Rough figures, taken from calculations and perturbed at random

antiferrodistortive SrTiO3, H interstitial beside a vacant Ti site by approximate HSE06 (remark: sensitive to the host's soft mode; the perfect host can distort, which the reference lacks; the host may rearrange around v_Ti–H_i(+1)) -> transition level below conduction band (+1/-3) 1.97 eV
zinc-blende GaAs, As_Ga substitutional defect adjacent to substitutional Te on the As site by approximate HSE06 (remark: at or just beyond a band edge in HSE06) -> E_C − ε(+2/+1) 1.78 eV
InGaZnO4 (space group P2/m), one F atom in an interstitial position paired with a single H interstitial at nearest-neighbour distance, an ordered alloy by approximate HSE06 (remark: F_i–H_i(+2) is lower with its parts further apart; the host may rearrange around F_i–H_i(+2)) -> CBM-referenced depth of ε(+2/+1) 3.02 eV
4H-SiC (space group P63mc), Al at a Si site next to an extra, interstitial O atom by approximate HSE06 -> charge transition level (-1/-3) below the conduction band minimum -0.14 eV
silicon, Co atom at an interstitial site by approximate HSE06 -> +1/0 transition level relative to the CBM (downward) 0.08 eV
α-quartz GeO2 (space group P3121), V_O-H_i complex by approximate HSE06 (remark: v_O–H_i(+3) may not be converged) -> ε(+3/+1) measured down from the conduction band edge 2.91 eV